Estimated by a model fitted to DFT

Pbcn AlTaO4(010) on R-3m AgInO2(11-20) by ML-estimated r2SCAN+rVV10 -> work of separation 1.11 J/m²
Pm-3m LuMg(110) on R-3c LaAlO3(10-14) by ML-estimated r2SCAN+rVV10 (remark: this method failed a lab check: work of separation) -> work of separation 2.51 J/m²